These calculated values have been blurred a little, so none is exact.

Estimated segregation energy per defect for the C-segregated Σ5(310) boundary in W (interstitial position 1) (approximate r2SCAN (Ansatz, on a learned potential's structure, mesh ang: 24, spin orbit: True)): about -2.81 eV.
Approximate HSE06 hybrid DFT puts the migration barrier (in all three dimensions) for Ar_i migration in zinc-blende boron monoarsenide (F-43m, q=0) at 1.67 eV.
The upper bound on the migration barrier (in all three dimensions) for Li_i migration in hexagonal lanthanum sesquioxide (P-3m1, q=+1) (remark: The lowest form's or the saddle's largest moves, in the smaller cell and then in HSE06, add up to over 0.8 Å, so HSE06's value is less sure), according to approximate r2SCAN meta-GGA, is about 1.6 eV.
Property: work of separation; system: the bcc Mo(110)/D03 Fe3Si(110) interface; approximate r2SCAN+rVV10 value: about 4.8 J/m².
